Pt2B(0001) (P63/mmc) on Cu2HgSiS4(010) (Pmn21); ML-r2SCAN+rVV10 with HSE06 band edges (remark: this method failed a lab check); electron barrier: 0.65 eV